Approximate values: calculated results with some random noise added.

Property: work of separation (WoS); system: I4/mmm In(101) on P-62m TaN(10-10); approximate r2SCAN+rVV10 value: about 2.2 J m⁻².
For Pt(111) deposited on rock salt-structured NaCl(001) (remark: this method failed a lab check: a work of adhesion's change between two substrates), we find the approximate r2SCAN+rVV10 interfacial cleavage energy to be 1.0 J m⁻².
Result for a M'-type GdTaO₄(001)/orthorhombic Bi₂GeO₅(100) junction, approximate r2SCAN+rVV10 level, work of separation (WoS): 1.71 J m⁻².
In approximate r2SCAN+rVV10, the interfacial cleavage energy associated with Li(110) deposited on Nb-ended aluminium diboride-structured NbB₂(0001) is about 2.11 J m⁻².
We consider P4/mmm CoPt(100) on Pnma GeSe(001) (remark: this method failed a lab check: work of separation), for which the approximate r2SCAN+rVV10 work of separation (WoS) is 1.79 J m⁻².
The entry for an orthorhombic ZrTe₅(010)/rhombohedral LiPb(101̄1) junction records the approximate r2SCAN+rVV10 work of separation (WoS) as 1.08 J m⁻².
For a system consisting of Ir(111) on Pd2Si(11−21) (Fe2P structure), the approximate r2SCAN+rVV10 interfacial cleavage energy is about 3.70 J m⁻².
Entry for R-3c Ni3C(11-23) on Pnnm FeAs2(010) (remark: this method failed a lab check: work of separation): approximate r2SCAN+rVV10 work of separation (WoS) = 2.0 J m⁻².
Note that the approximate r2SCAN+rVV10 interfacial cleavage energy for Rh(111) deposited on Al₂O₃(011̄2) (corundum type) (remark: this method failed a lab check: a work of adhesion's change between two substrates) is about 1.06 J m⁻².
Modelling a cubic LaRh₂(100)/monoclinic La₂Si₂O₇(011) junction (remark: this method failed a lab check: work of separation) with approximate r2SCAN+rVV10, one finds that the work of separation (WoS) is 2.0 J m⁻².
Approximate r2SCAN+rVV10 predicts the work of separation (WoS) for a cubic Cu₃NbSe₄(100)/cubic C(100) junction to be about 1.01 J m⁻².
Within the approximate r2SCAN+rVV10 approximation, the work of separation (WoS) for a tetragonal Rb₂HgO₂(001)/double perovskite Ca₃WO₆(001) junction takes the value about 1.4 J m⁻².
Approximate r2SCAN+rVV10 work of separation (WoS) for a hexagonal C(0001)/hexagonal LaGa₂(0001) junction: 1.8 J m⁻².
Approximate r2SCAN+rVV10 work of separation (WoS) for a tetragonal ZrS(001)/orthorhombic V₃B₄(112) junction: about 1.68 J m⁻².
For the work of separation (WoS) for a hexagonal Nb₄AlC₃(0001)/orthorhombic AuSn₄(010) junction, the approximate r2SCAN+rVV10 value is about 3.05 J m⁻².
Note that the approximate r2SCAN+rVV10 work of separation (WoS) for a hexagonal Cd(0001)/trigonal HfS₂(0001) junction (remark: this method failed a lab check: work of separation) is 0.41 J m⁻².
The table lists the approximate r2SCAN+rVV10 work of separation (WoS) for Pnma TiB(001) on F-43m ThNiSn(110) (remark: this method failed a lab check: work of separation) as about 3.30 J m⁻².
If you need the work of separation (WoS) for F-43m BP(110) on I4mm BaSrTi2O6(100) [perovskite (110)], approximate r2SCAN+rVV10 gives 2.49 J m⁻².
